Machine-learning estimates, not calculations

estimated HSE06 run on monoclinic ZrO2, C interstitial and C substituting for Zr side by side finished: binding energy with the Fermi level at the conduction band's bottom = 1.51 eV
ML-HSE06 run on zinc-blende SiGe, complex of a N atom occupying a Ge site and a Na interstitial, an ordered alloy (remark: shallow levels aren't counted) finished: ε(+1/0) referenced to the valence band edge = 0.1 eV
estimated HSE06 run on wurtzite AlN in P63mc, nearest-neighbor pair of an extra, interstitial manganese atom and a Zn_Al substitution finished: binding energy (positive if they attract) (Zn_Al(-1) + Mn_i(0) → Zn_Al–Mn_i(-1)) = 0.36 eV
ML-HSE06 run on polar orthorhombic HfO2, Sc_Hf-F_i pair (remark: shallow levels aren't counted) finished: CBM-referenced depth of ε(+1/0) = 5.51 eV
surrogate HSE06 run on bixbyite In2O3, Be on In's site next to Zr on In's site finished: binding energy of the complex formed via Be_In(0) + Zr_In(+1) → Be_In–Zr_In(+1) = 0.2 eV
ML-HSE run on cubic Y2O3 in Ia-3, Ge on Y's site next to interstitial vanadium (V, which isn't a vacancy) (remark: shallow levels aren't counted) finished: acceptor ionization energy (0/1-) = 4.43 eV
ML-estimated HSE06 run on monoclinic Ga2O3, Li on Ga's site next to a vacancy of Ga (remark: shallow levels aren't counted) finished: ε(-3/-4) referenced to the valence band edge = 2.63 eV
estimated HSE06 run on wurtzite GaN in P63mc, interstitial F beside Ti in place of one Ga atom finished: binding energy evaluated at the conduction band's bottom = 0.63 eV
ML-HSE06 run on 3C-SiC, single F interstitial and the Ni-on-C substitution on neighbouring sites finished: binding energy for Ni_C(0) + F_i(-1) → Ni_C–F_i(-1) = 1.09 eV
ML-predicted HSE06 run on HfZrO4 in Pc, Ga_Hf-Li_i pair, an ordered alloy finished: pair binding energy at total charge -2 = 1.04 eV
estimated HSE06 run on germanium, interstitial F atom adjacent to the Te-on-Ge substitution finished: binding energy for E_F pinned at mid-gap = 0.79 eV
ML-predicted HSE06 run on litharge-type SnO, nearest-neighbor pair of phosphorus on the oxygen site and gallium at a tin site (remark: shallow levels aren't counted) finished: 0/-1 level, VBM-referenced = 0.56 eV
ML-predicted HSE06 run on α-Al2O3, Ca_Al-Fe_Al complex (remark: shallow levels aren't counted) finished: (-2/-3) level measured from the valence band maximum = 7.89 eV
ML-HSE06 run on β-Si3N4, Be-on-Si substitution paired with B on the Si sublattice at nearest-neighbour distance finished: binding energy (positive if they attract) (B_Si(0) + Be_Si(0) + h⁺ → B_Si–Be_Si(+1)) = 1.1 eV
estimated HSE06 run on rock-salt MgO, vacancy-assisted Ti on Mg sites (with V_Mg) [-2] finished: long-range migration barrier = 2.49 eV
ML-HSE06 run on 2H-WSe2, 1NN complex of a vacant W site with In substituting for W (remark: shallow levels aren't counted) finished: -1/-2 level, VBM-referenced = 0.65 eV
surrogate HSE06 run on hexagonal La2O3, nearest-neighbor pair of a nickel interstitial and interstitial cobalt finished: fixed-charge binding energy (q = +2) = 0.11 eV
estimated HSE06 run on tetragonal SrTiO3, Al atom at an interstitial site [+3] finished: activation energy for migration = 0.85 eV
estimated HSE06 run on zinc-blende CdTe, single Ti atom replacing Cd in the first coordination shell of Li substituting for Cd finished: binding energy (positive if they attract) (Li_Cd(-1) + Ti_Cd(+2) → Li_Cd–Ti_Cd(+1)) = 0.56 eV
estimated HSE06 run on cassiterite (SnO2), Si on Sn's site next to W on Sn's site finished: neutral binding energy = 0.14 eV
ML-r2SCAN run on HfSiO4, C interstitial with charge 0, zircon-type finished: diffusion barrier = 1.67 eV
surrogate HSE06 run on zinc-blende GaSb, hafnium in place of one gallium atom beside arsenic on the antimony site finished: binding energy when E_F lies at mid-gap = 0.11 eV
ML-predicted r2SCAN run on zinc-blende GaP, mobile interstitial Si with charge +2 finished: migration energy = 1.2 eV
ML-estimated HSE06 run on cubic InP in F-43m, first-neighbour pair formed by Al at a site normally held by In and the N-on-P substitution finished: binding energy of the 0 complex = 0 eV
surrogate HSE06 run on c-Si, Cl interstitial and one In atom in place of a host Si atom on neighbouring sites finished: binding energy evaluated at the conduction band's bottom = 0.66 eV
estimated HSE06 run on bulk 2H-MoS2, complex of beryllium at a molybdenum site and a C_Mo substitution finished: fixed-charge binding energy for Be_Mo(0) + C_Mo(0) → Be_Mo–C_Mo(0) = 0.94 eV
ML-HSE06 run on zircon, ZrSiO4, complex of a sodium atom occupying a zirconium site and tantalum on the zirconium site (remark: shallow levels aren't counted) finished: +1/0 level, VBM-referenced = 0.47 eV
surrogate HSE06 run on diamond (C), nearest-neighbor pair of a nitrogen atom at an interstitial site and boron substituting for carbon finished: binding energy with pair and constituents neutral = 3.34 eV
estimated HSE run on alpha-quartz SiO₂, defect pair of a zinc atom occupying a silicon lattice site and the vanadium interstitial finished: E_bind for (Zn_Si–vanadiumᵢ) (q = +1) from Zn_Si (q = -1) + vanadiumᵢ (q = +2) (positive if bound) = 4 eV
ML-HSE06 run on bromellite (BeO), Na occupying one Be site with a single As atom replacing O as its nearest neighbour (remark: shallow levels aren't counted) finished: transition level above valence band (+2/+1) = 2.13 eV
surrogate HSE06 run on orthorhombic Si2N2O, Mg occupying one Si site next to As substituting for O finished: binding energy with pair and constituents neutral = 3.23 eV
estimated HSE06 run on cubic BAs in F-43m, vacant As site beside substitutional Sn on the B sublattice (remark: shallow levels aren't counted) finished: E_C − ε(0/-1) = 0.12 eV